Q: What does ML-r2SCAN give for Fr4Na3PtO8 (R-3m)?
A: The estimated band gap is 0.00 eV.

Q: What does ML-r2SCAN+U+rVV10 give for Hg2NF3 (F-43m)?
A: The estimated band gap is 2.04 eV.

Q: What does ML-r2SCAN+rVV10 give for Sr2Th2InAg4Sb5 (P63mc)?
A: The estimated band gap is 0.00 eV.

Q: What does ML-r2SCAN+rVV10 give for CuI3Ga2In2Te8 (P-4)?
A: The estimated band gap is 1.18 eV.

Q: What does ML-r2SCAN give for Li3Ca6Al5Sn3P6 (P-1)?
A: The estimated band gap is 0.45 eV.

Q: What does ML-r2SCAN give for Cs2MgI2Br2 (I4/mmm)?
A: The estimated band gap is 3.92 eV.

Q: What does ML-r2SCAN+rVV10 give for SiC2N6H12F6 (Cm)?
A: The estimated band gap is 5.78 eV.

Task: estimate the ML-r2SCAN result for KLa3GeTe3 (I4/m).
Answer: estimated band gap 0.11 eV